Surrogate-model predictions

formula; symmetry; system; method; result
ferroelectric orthorhombic hafnia; -; interstitial Co atom paired with an interstitial Ni atom; estimated HSE; pair binding energy for Fermi level at the conduction band minimum (positive if bound) 0.15 eV
α-aluminum oxide; -; O vacancy paired with an interstitial Na atom; estimated HSE; pair binding energy for V_{O}^× + Na_{i}′ -> (V_{O}–Na_{i})′ (positive if bound) 2.51 eV
hexagonal germania; -; Ge-site Fe paired with Ge-site Zr; ML-HSE; pair binding energy for Fe_{Ge}^× + Zr_{Ge}^× -> (Fe_{Ge}–Zr_{Ge})^× (positive if bound) 0.32 eV
monoclinic ZrO2; P21/c; Zr on O's site next to interstitial H; ML-predicted HSE; pair binding energy for Fermi level at the conduction band minimum (positive if bound) 0.51 eV
cubic zinc sulphide; -; Zn-site Si paired with a Zn vacancy; surrogate HSE; pair binding energy for neutral pair from neutral constituents (positive if bound) 4.98 eV
wurtzite gallium(III) nitride; P63mc; Ga-site Nb paired with an interstitial Co atom; ML-HSE; pair binding energy for Nb_{Ga}^•• + Co_{i}^•• -> (Nb_{Ga}–Co_{i})^•••• (positive if bound) -1.62 eV
tungstenite (tungsten disulphide); P63/mmc; S-site Cl paired with an interstitial Co atom; surrogate HSE; pair binding energy for Cl_{S}^× + Co_{i}^× -> (Cl_{S}–Co_{i})^× (positive if bound) 0.33 eV
beta-gallium(III) oxide; C2/m; O-site N paired with O-site Te; surrogate HSE; pair binding energy for N_{O}′ + Te_{O}^× -> (N_{O}–Te_{O})′ (positive if bound) 0.18 eV
HfSiO4; I41/amd; C on Si's site next to Mg on Si's site; estimated HSE; pair binding energy for C_{Si}′′ + Mg_{Si}′′ -> (C_{Si}–Mg_{Si})′′′′ (positive if bound) -0.84 eV
cubic diamond (carbon); -; substitutional S impurity paired with an interstitial Li atom; estimated HSE; pair binding energy for S_{C}^× + Li_{i}^• -> (S_{C}–Li_{i})^• (positive if bound) 1.78 eV
wurtzite aluminum nitride; P63mc; N-site As paired with Al-site B; estimated HSE; pair binding energy for As_{N}^••• + B_{Al}^• -> (As_{N}–B_{Al})^•••• (positive if bound) 1.94 eV
α-quartz silicon dioxide; P3221; interstitial Cu atom paired with an interstitial Cu atom; estimated HSE; pair binding energy for neutral pair from neutral constituents (positive if bound) 3.8 eV